Calculated results with some random noise added

Formula, System, Theory, Remark, Result
monoclinic hafnium oxide, C-on-O substitution next to a F-on-O substitution (C(O)–F(O)), approximate hybrid DFT (HSE06), C_O–F_O(+7) has rearranged away from the named sites; C_O–F_O(+7) may not be converged; C_O–F_O(+5) may not be converged, transition level above valence band (+7/+5) 1.35 eV
gallium nitride, In-on-Ga substitution next to a N-site vacancy (In(Ga)–V(N)), approximate hybrid DFT (HSE06), -, binding energy (positive if they attract) (between neutral defects) 1.08 eV